# Output of a DFT surrogate for materials that may not exist (not calculations)

ML-r²SCAN predicts that orthorhombic SrCuZn2F8 (space group Cmmm) has an average electron effective mass of 26.6 m₀.

ML-r²SCAN gives Ta6MoCr (space group I4/mmm) a shear modulus of 69 GPa.

ML-r²SCAN predicts that cubic iron arsenide (space group F-43m) (remark: without LO-TO splitting) has a highest optical phonon frequency at Γ of 262 cm^-1.

ML-r2SCAN+rVV10 gives monoclinic C4H12CoN2O6S2 (space group P21/c) a hole effective mass mh* of 18.6 m₀.

an ML model of a learned potential gives a-Sc0.64Ti0.19Si0.17O1.68 a mass density of 3.66 g/cm^3.

ML-r²SCAN predicts that BeZn2Hg2Te5 (space group R3c) has an ε_elec from r2SCAN of 9.5.

an ML model of the study of adsorption in HSE06+D4 (starting from r2SCAN's structures) predicts that the hexagonal Ce3CdAlS7(11-20) surface (space group P63) has a CO adsorption energy (HSE06+D4) of -0.71 eV.

ML-r2SCAN+rVV10 gives a-Si-H-C-N (26 at.% H, 14 at.% C and 13 at.% N, balance Si, mass density 2.728 g cm⁻³) (remark: a learned potential made the glass) a ΔEf of -0.06 eV/atom.

ML-r2SCAN+U gives orthorhombic Mn2FeO3 (space group Cmcm) a ΔHf of -1.75 eV/atom.

ML-r²SCAN gives orthorhombic ScHf5ZnSb (space group Immm) a shear modulus of 56 GPa.

ML-PBEsol gives hexagonal Sc6Sn2P (space group P-62m) a room-temperature resistivity of 76 micro-ohm cm.

ML-r2SCAN+rVV10 with HSE06 band edges gives Nb(110) on CeO2(111) (fluorite structure) an electron injection barrier of 0.67 eV.

ML-r2SCAN+rVV10 with HSE06 band edges predicts that Ho on Sn's site in SnGeTe2 (space group R3m) (in the growth that favours it most) (remark: further charges may be stable) has a defect formation energy E^f for a mid-gap Fermi level of 1.09 eV.

ML-r2SCAN with HSE06's shift predicts that amorphous Ge17Zr7Se57S19 (remark: a learned potential made the glass; this method failed a lab check) has a predicted optical band gap Eg from the Tauc plot of 1.80 eV.

ML-HSE06 predicts that trigonal SrAgLiSiTe4 (space group P31) has a predicted VBM–CBM gap of 1.80 eV.

ML-r2SCAN+rVV10 predicts that dilute-limit Ti incorporation in rhombohedral antimony (space group R-3m) has an enthalpy of dissolution of the solute from its elemental form of 0.70 eV.

ML-r²SCAN predicts that neutral V_Rh in trigonal Sc11MnNb2Ga2Rh4 (space group P312) (in the rhodium-rich limit) has a defect formation energy of 2.86 eV.

an ML model of the study of a defect (r2SCAN+rVV10, against HSE06's band edges) gives Ni_Ba in monoclinic Ba2MgAsP (space group C2/m) (remark: further charges may be stable) a formation energy of the defect with the Fermi level at mid-gap, under growth conditions that favour it of 2.63 eV.

ML-r²SCAN gives tetragonal NiAl4Cu5 (space group P4/mmm) a plasma frequency of 6.61 eV.

ML-r2SCAN+rVV10 gives Ga(010) on SnO2-ended BaSnO3(001) (cubic perovskite structure) (remark: this method failed a lab check) a W_sep of 1.51 J/m2.

ML-r²SCAN gives the SiGe (100)/LaSe interface a specific interfacial energy of 0.65 J/m2.

ML-r²SCAN predicts that the (001) surface of Hf2CrB8W (space group P4/nmm) has a surface formation energy of 2.37 J/m2.

ML-r2SCAN+rVV10 predicts that triclinic BaAs8 (space group P-1) has an incompressibility of 35.0 GPa.

ML-r2SCAN+U and HSE06 gives monoclinic ZnMnF4 (space group P21/c) a high-frequency relative permittivity of 2.29.

ML-r2SCAN+rVV10 with HSE06 band edges gives single-layer WSi2N4 supported on V (110) (remark: this method failed a lab check) an electron injection barrier of 0.46 eV.

ML-r²SCAN predicts that monoclinic Ba2Pd2Sn (space group C2/c) has a predicted VBM–CBM gap of 0.00 eV.

ML-r2SCAN+rVV10 predicts that a-Hf0.45C0.27N0.15H0.13 (mass density 2.433 g cm⁻³) (remark: a learned potential made the glass) has a modulus of elasticity of 204 GPa.

ML-HSE06 predicts that Au on La's site in SrLaAgSe2S (space group Cmcm) (remark: further charges may be stable) has a (+/0) level relative to the valence band maximum of 0.27 eV.

ML-r²SCAN predicts that BaSc2In4Ag3 (space group P3m1) has a plasma frequency of 2.93 eV.

ML-r2SCAN+rVV10 gives bilayer Cu2I(OH)3 (remark: this method failed a lab check) a work of separation W_sep of 0.606 J/m2.

ML-r2SCAN+rVV10 gives amorphous Zn55Ga28Sn17 oxide (remark: a learned potential made the glass) a ΔEf of -1.73 eV/atom.

ML-r²SCAN predicts that NaY6Ta4Mg3NS25 (space group P3) has a predicted VBM–CBM gap of 1.46 eV.